Estimated by a model fitted to DFT

## zinc-blende GaAs (F-43m), Cd on Ga's site next to Si on As's site
ML-estimated HSE06 results
neutral-state association energy: 0.13 eV

## WS2 (P63/mmc), interstitial Ta diffusion, bulk 2H, charge +2
ML-predicted HSE06 results
activation energy for migration: 1.61 eV

## bulk 2H-MoS2, complex of the Ni interstitial and one Se atom in place of a host S atom at nearest-neighbour separation
ML-predicted HSE06 results
remark: shallow levels aren't counted
+1/0 level, VBM-referenced: 0.72 eV

## zinc-blende InP, As_In-W_In pair
estimated HSE06 results
remark: shallow levels aren't counted
+1/0 level, VBM-referenced: 1.28 eV

## SiC (P63mc), I_int with charge +1, 4H
surrogate HSE06 results
migration barrier: 1.91 eV

## beta-Si3N4, first-neighbour pair formed by the O_i defect and a single Sr atom replacing Si
surrogate HSE06 results
remark: shallow levels aren't counted
transition level above valence band (+1/0): 0.7 eV

## rock-salt MgO, single S atom replacing O in the first coordination shell of one K atom in place of a host Mg atom
estimated HSE06 results
remark: shallow levels aren't counted
energy of the +5/+4 transition above the valence band top: 0.03 eV

## Cu2O (Pn-3m), Mn migration by the interstitial mechanism, cuprite, charge +2
ML-estimated HSE06 results
rate-limiting migration barrier: 0.57 eV

## wurtzite GaN (P63mc), Ga_i-K_i complex
ML-estimated HSE06 results
remark: shallow levels aren't counted
transition level above valence band (+4/+2): 1.55 eV

## ZnTe (F-43m), W migration by the vacancy mechanism, zinc-blende, on Zn's site, paired with a vacancy of Zn, charge +2
ML-estimated r2SCAN results
hopping barrier for long-range diffusion: 1.82 eV

## HfZrO4 (Pc), complex of a Sc atom occupying a Hf site and a Hf interstitial, an ordered alloy
estimated HSE06 results
remark: shallow levels aren't counted
energy of the -1/-2 transition above the valence band top: 5.16 eV

## alpha-quartz GeO2, one Na atom in an interstitial position paired with one Ni atom in an interstitial position at nearest-neighbour distance
ML-predicted HSE06 results
binding energy evaluated at the host's own trapped hole's level: -2.81 eV